Rough figures, taken from calculations and perturbed at random

Compound	Space group	Case	Method	Remark	Result
orthorhombic YF3	-	sulfur diffusing interstitially, q = +2	approximate r2SCAN	-	barrier to migration in the [0 1 0] direction 0.71 eV
AlAs	-	carbon-tellurium pair (C_As–Te_As)	approximate HSE06	-	binding energy of the complex (neutral pair from neutral constituents, energy released on pairing) 1.99 eV
MgO	-	germanium diffusing interstitially, q = +2	approximate HSE06	-	ΔEm for 3D migration 1.61 eV
Ge	-	boron-sulfur pair (B_Ge–S_Ge)	approximate HSE06	-	binding energy of the complex (B_Ge⁻ + S_Ge⁺ ⇌ (B_Ge–S_Ge)⁰, energy released on pairing) 0.09 eV
GaSb	-	aluminum–vacancy pair moving on the gallium sublattice, q = -3	approximate r2SCAN	-	ΔEm for 3D migration 1.95 eV
monoclinic ZrO2	P21/c	silicon-titanium pair (Si_Zr–Ti_Zr)	approximate HSE06	-	binding energy of the complex (Si_Zr⁺ + Ti_Zr⁰ ⇌ (Si_Zr–Ti_Zr)⁺, energy released on pairing) 0.4 eV
ordered Hf0.5Zr0.5O2	Pc	fluorine-oxygen pair (F_O–O_i), ordered alloy structure	approximate HSE06	the host may rearrange around F_O–O_i(+2)	binding energy of the complex (F_O⁺ + O_i⁺ ⇌ (F_O–O_i)²⁺, energy released on pairing) -0.06 eV
hafnon (HfSiO4)	-	vacancy-hydrogen pair (Va_O–H_i)	approximate HSE06	the atom fills the vacancy	binding energy of the complex (Va_O⁰ + H_i⁺ ⇌ (Va_O–H_i)⁺, energy released on pairing) 2.56 eV
baddeleyite-type HfO2	-	silicon-titanium pair (Si_Hf–Ti_Hf)	approximate HSE06	Si_Hf–Ti_Hf(-4) may not be converged; some electrons of Si_Hf(-2) may be the host's own	binding energy of the complex (Si_Hf²⁻ + Ti_Hf²⁻ ⇌ (Si_Hf–Ti_Hf)⁴⁻, energy released on pairing) -0.08 eV
GaN	-	manganese-lithium pair (Mn_Ga–Li_i)	approximate HSE06	-	trap level Et − Ev (+/0) 1.14 eV
AlN	-	lithium-magnesium pair (Li_Al–Mg_Al)	approximate HSE06	-	binding energy of the complex (Li_Al⁰ + Mg_Al⁰ ⇌ (Li_Al–Mg_Al)⁰, energy released on pairing) 0.44 eV
Si	-	selenium-chlorine pair (Se_Si–Cl_i)	approximate HSE06	-	binding energy of the complex (neutral pair from neutral constituents, energy released on pairing) 1.63 eV
4H-SiC	P63mc	F on C's site next to Si on C's site	approximate HSE06	-	binding energy of the complex (neutral pair from neutral constituents, energy released on pairing) 1.5 eV
rhombohedral LaAlO3	R-3c	nitrogen-nitrogen pair (N_O–N_O)	approximate HSE06	-	binding energy of the complex (N_O⁰ + N_O⁰ ⇌ (N_O–N_O)⁰, energy released on pairing) 0.68 eV
zinc-blende GaAs	F-43m	As on Ga's site next to In on Ga's site	approximate HSE06	-	binding energy of the complex (EF at midgap, energy released on pairing) -0.14 eV
monoclinic Ga2O3	-	sulfur-hydrogen pair (S_O–H_i)	approximate HSE06	-	binding energy of the complex (S_O²⁺ + H_i⁺ ⇌ (S_O–H_i)³⁺, energy released on pairing) -0.46 eV
hexagonal BN	-	nitrogen-hydrogen pair (N_B–H_i)	approximate HSE06	some electrons of N_B–H_i(-3) may be the host's own; N_B–H_i(-3) may not be converged; the host may rearrange around N_B(-1)	binding energy of the complex (EF at the CBM, energy released on pairing) 2.15 eV
tetragonal SnO	-	sodium-hydrogen pair (Na_Sn–H_i)	approximate HSE06	-	binding energy of the complex (neutral pair from neutral constituents, energy released on pairing) 1.24 eV
sapphire (Al2O3)	-	hafnium-zinc pair (Hf_Al–Zn_Al)	approximate HSE06	-	binding energy of the complex (EF at midgap, energy released on pairing) 0.54 eV
InP	-	hydrogen-hydrogen pair (H_i–H_i)	approximate HSE06	-	binding energy of the complex (H_i⁻ + H_i⁺ ⇌ (H_i–H_i)⁰, energy released on pairing) 1.99 eV
InGaZnO4	P2/m	Li on Zn's site next to Li on Zn's site, an ordered alloy	approximate HSE06	-	binding energy of the complex (EF at the CBM, energy released on pairing) -0.92 eV
ZrN	Fm-3m	Re migration by the vacancy mechanism, rock-salt, on Zr's site, paired with a vacancy of Zr	approximate r2SCAN	The lowest form has the vacancy as far from the guest as the definition allows, so they may repel, and be kept together only by the definition	ΔEm for 3D migration 2.95 eV
alpha-quartz SiO2	-	hafnium-vacancy pair (Hf_Si–Va_O)	approximate HSE06	-	trap level Et − Ev (0/-) 6.91 eV
fluorite-type CoSi2	-	tin–vacancy pair moving on the cobalt sublattice	approximate r2SCAN	In r2SCAN the search met a form with two or more host atoms on other elements' sites, 1.5 eV under the path's top	ΔEm for 3D migration 3.29 eV